Approximate values: calculated results with some random noise added.

Note that the approximate r2SCAN+rVV10 with HSE06 band edges valence offset (film less substrate) for a rhombohedral InBO3 (10-14)/rhombohedral IrF3 (10-14) junction is about -2.3 eV.
Estimated valence offset (film less substrate) for a 2H-AgAlO2 (10-10)/orthorhombic BaMgF4 (010) junction (approximate r2SCAN+rVV10 with HSE06 band edges): 4.92 eV.
The valence offset (film less substrate) that approximate r2SCAN+rVV10 with HSE06 band edges assigns to a tetragonal AgGaS2 (101)/cubic BaF2 (110) junction is about 4.0 eV.
Next is an orthorhombic Si2CN4 (100)/SiO2 (110) (I-42d) junction, where approximate r2SCAN+rVV10 with HSE06 band edges puts the valence offset (film less substrate) at about 2.07 eV.
With approximate r2SCAN+rVV10 with HSE06 band edges, the valence offset (film less substrate) for a tetragonal AlGaAs2 (112) [zincblende (110)]/trigonal Si3N4 (10-10) junction is 3.07 eV.
The approximate r2SCAN+rVV10 with HSE06 band edges value of the valence offset (film less substrate) for a cubic CeO2 (110)/tetragonal AlGaAs2 (100) [zincblende (110)] junction is about -2.49 eV.
In approximate r2SCAN+rVV10 with HSE06 band edges, the valence offset (film less substrate) associated with P21/m TiS3(001) on I4/mmm CaO2(001) is 1.16 eV.
What does approximate r2SCAN+rVV10 with HSE06 band edges give for the valence offset (film less substrate) of an orthorhombic OsAs2 (010)/columbite CaNb2O6 (010) junction? about 3.2 eV.
Result for a SiC (110) (F-43m)/cubic SrO (100) junction, approximate r2SCAN+rVV10 with HSE06 band edges level, valence offset (film less substrate): -0.2 eV.
For a SiO2 (100) (P43212)/trigonal Ge2Sb2Te5 (0001) junction, we find the approximate r2SCAN+rVV10 with HSE06 band edges valence offset (film less substrate) to be -3.77 eV.
In this work, the valence offset (film less substrate) for a cubic KNiF3 (110)/cubic GaN (110) junction at the approximate r2SCAN+rVV10 with HSE06 band edges level is about -2.5 eV.
Modelling a zircon-type HfSiO4 (110)/orthorhombic Ba3P4 (100) junction with approximate r2SCAN+rVV10 with HSE06 band edges, one finds that the valence offset (film less substrate) is -4.1 eV.
The valence offset (film less substrate) that approximate r2SCAN+rVV10 with HSE06 band edges assigns to a monoclinic LaTaO4 (001)/trigonal BaMg2Sb2 (10-11) junction is -4.28 eV.
The value we adopt for the approximate r2SCAN+rVV10 with HSE06 band edges valence offset (film less substrate) of P-3m1 Ge2Sb2Te5(0001) on P42/nmc ZrO2(101) is 3.4 eV.
Approximate r2SCAN+rVV10 with HSE06 band edges predicts the valence offset (film less substrate) for an orthorhombic BaTiO3 (100)/orthorhombic BaZnOS (010) junction to be -1.95 eV.
